Estimates, from a fitted model

# ML-estimated highest phonon frequency [cm-1]; ML-estimated mean atomic volume [Å³]
K2PdBr0.54Cl3.46 | 331 29.5
NiCS2 | 1206 16.14
BaNdC2O6F | 1565 12.95
Cs2NaCl3 | 182 32.8
Sr3Nb2ZnO9 | 823 12.86
Rb5GaSe4 | 227 35.8
Nd2ZnSnS6 | 360 21.5
CdCl15Cs5Te2 | 306 31.6
Ge0.8Sn0.2B4S7 | 871 18.60
ZrW1.2S0.8O8 | 1225 15.43
Sr3Ga3Ge2NbS14 | 473 23.2
La2NdGa3Bi4S15 | 373 23.8
orthorhombic CaIr0.6Pt0.4O3 (Cmcm, #63) | 692 11.40
YB4Fe3O12 | 1300 9.82
Mn8Ga3Ag2 (P4bm) | 281 15.02
BeC4Na2O8 | 1745 11.78
Cr0.39Mn0.61P | 433 12.66
LiBr0.87Cl0.13 | 206 20.5
Pd(GaI4)I | 245 38.0
Na3Sb0.9As0.1S3 | 345 23.6
monoclinic Rb2Nd8Se13 (P21/m, #11) | 214 28.5
Ge3(PrO3)4 | 803 13.86
Cs2KGdI6 | 150 48.8
BaB4O10 | 1460 12.59
Na2PdN2 | 854 14.06
InAs0.62P0.38 | 312 26.9
Li12Mn3Ge4 | 412 15.74
KDyMn6O8 | 564 12.83
AsAuO10Tm4 | 787 12.85
CsAuC2Ni2 | 1331 20.9
Mg1.86Fe0.14SiO4 | 971 10.26
Lu0.99Eu0.01VO4 (I41/amd) | 906 12.88